At the ML-r2SCAN level, trigonal Hf4In2Mg3Sc12 in No. 164 shows an absorption cross section per unit volume of a small sphere in water from 700 to 1350 nm of 5.4 μm²/μm³.

According to ML-r2SCAN, SrY2Sn in Cmcm has an imaginary part of the dielectric constant due to interband transitions at 3 eV of 9.

At the ML-r2SCAN level, rhombohedral Hf2Sc2Zr in No. 166 shows an imaginary part of the dielectric constant due to interband transitions at 1 eV of 40.

According to ML-r2SCAN, rhombohedral Ba3GaPt8 in No. 160 has an absorptive part ε2 of the complex permittivity for 633 nm light of 23.

According to ML-r²SCAN+rVV10 shifted to the HSE06 gap, orthorhombic Cl3HRb4 in No. 65 has an absorption threshold for vertical transitions at α = 1 μm⁻¹ of 4.9 eV.

According to ML-r2SCAN, hexagonal AlC2TaTi2 in No. 194 has a vt of 4.4 km/s.

According to ML-r2SCAN, Y5Fe8Co3Ru3 in C2/c has a ratio of bulk modulus to shear modulus of 2.5.

According to ML-r²SCAN+rVV10 with HSE06 band edges, P63/mmc NiSb(10-11) on F-43m GaN(110) (remark: this method failed a lab check) has a Schottky barrier height for holes of 1.9 eV.